To the reader: each result here is what a machine-learned model estimates the named functional would give, not a calculation or measurement. Some random noise has been added.

We report the ML-HSE06 pair dissociation energy (energy needed to split the neutral pair into isolated neutral defects) for a pair of adjacent defects in rutile TiO2 comprising the Ti monovacancy and a single Cu atom replacing Ti as -0.5 eV.
In the ML-HSE06 description of a defect pair in zircon, ZrSiO4 with a single O interstitial next to a single N atom replacing O, the complex binding energy (sum of the two neutral formation energies minus that of the neutral pair) is 1.6 eV.
The defect-defect binding energy for a pair of adjacent defects in θ-Al2O3 comprising the Ni_Al substitutional defect and the Mo_i defect (remark: all defects neutral), according to ML-HSE06, is about 3.96 eV.
The table lists the ML-HSE06 pair binding energy (energy of the isolated neutral defects minus that of the neutral pair) for the Sr_Mg substitutional defect and the Ba-on-Mg substitution on neighbouring sites in MgO (Fm-3m) as 1.24 eV.
ML-HSE06 puts the pair binding strength (energy by which the neutral pair lies below its separate neutral constituents) for the first-neighbour pair formed by substitutional S on the F site and an interstitial Pt atom in CaF2 at about 7.0 eV.
